| Compound | Space group | Functional | Binding energy per atom relative to free atoms (SOC included) [eV per atom] |
|---|---|---|---|
| Ca2Ti3GeO8 | Pccm | ML-r²SCAN | 6.20 |